tetragonal Ba2ZnN2 (001) covered by tetragonal MoO2 (100) / ML-r²SCAN+rVV10 with HSE06 band edges (remark: this method failed a lab check) / barrier height Φ_Bn: 1.04 eV
cubic V3Si (100) deposited on orthorhombic CrSBr (001) / ML-r²SCAN+rVV10 (remark: this method failed a lab check) / work per unit area to separate the interface into two free surfaces: 1.23 J/m^2
Cr3S6Sc2Se6V3 in P1 / ML-DFT-r2SCAN / free-carrier plasma frequency: 0.27 eV
W-Au compound WAu3 in Pm-3m, (110) surface / ML-DFT-r2SCAN / work function: 4.96 eV
tetragonal BaTiO3 (100)/orthorhombic Bi2TeO5 (100) stack / ML-r²SCAN+rVV10 with HSE06 band edges / valence band discontinuity ΔE_v (positive if higher in BaTiO3): -0.59 eV
Na2UMoO6 in P21/c / ML-r²SCAN+U / bulk modulus K: 138 GPa
LaMoO4Cl in C2/m, (11-1) surface / ML-DFT-r2SCAN / E_surf: 0.39 J/m^2
cubic Li2AgSb (110)/tetragonal CuInSe2 (101) stack / ML-r²SCAN+rVV10 with HSE06 band edges / valence band discontinuity ΔE_v (positive if higher in Li2AgSb): 1.14 eV
calcium yttrium oxide CaY3O2 in P63/mmc / ML-DFT-r2SCAN / formation energy from the elements: -2.00 eV/atom
aluminum hydride AlH3 in R-3c / ML-DFT-r2SCAN / high-frequency dielectric constant: 4.21
Ge3Pd2 in R-3, (11-20) surface / ML-DFT (LDA) / E_surf: 1.04 J/m^2
Zr-Rh-Au compound ZrRhAu2 in I-4m2, (100) surface / ML-DFT-r2SCAN / work function: 4.54 eV
Cu2Ir2RuSn2Sr9 in Pmc21 / ML-DFT-r2SCAN / bulk modulus K: 35.0 GPa
strontium gold selenide SrAu2Se2 in I41/amd, temperature: 300 K / ML-r²SCAN+rVV10 / isotope-pure lattice thermal conductivity (LTC): 1.14 W m-1 K-1
junction between KSb0.5Nb0.5O3 and Ca0.5Sr0.5HfO3 (substrate: PrScO3(001)) / an ML model of a dielectric-dependent hybrid with spin–orbit coupling (remark: this method failed a lab check) / valence band discontinuity ΔE_v (positive if higher in KNb0.5Sb0.5O3): 0.11 eV
bilayer TcCl3 / ML-r²SCAN+rVV10 (remark: this method failed a lab check) / energy per unit area required to separate the layers: 0.226 J/m^2
lanthanum copper zinc oxide LaCu3Zn4O12 in Im-3, (310) surface / ML-DFT-r2SCAN / E_surf: 1.13 J/m^2
aluminum vanadium oxide Al31VO48 in R3 / ML-DFT (LDA) (remark: without LO-TO splitting) / maximum zone-center phonon frequency (no LO-TO splitting): 850 cm-1
As2GeRa2 in P21/c, (010) surface, from the bulk band edges / ML-DFT-HSE06 / ionisation energy: 2.89 eV
Ag2CdSiO4 in Pmn21 / ML-r²SCAN+rVV10 / isotopically pure average lattice thermal conductivity at 300 K (r2SCAN, BTE): 0.88 W m-1 K-1
Ag2AlBO4 in P-1, neutral vacancy on the Ag sublattice (V_Ag), Ag-rich limit / ML-r²SCAN+U / E_form: 0.75 eV
Li3O4Sb in P2/c, O-site N (N_O) / ML-r²SCAN with HSE06 band edges (remark: further charges may be stable) / E(−/0) - E_VBM: 2.31 eV
TiIr on 3C-SiC(110) / ML-r²SCAN with HSE06 band edges (remark: this method failed a lab check) / barrier height Φ_Bn: 0.51 eV
Zr-Ta-Ga compound Zr4TaGa4 in I4/m, (001) surface / ML-DFT (LDA) / work function: 4.23 eV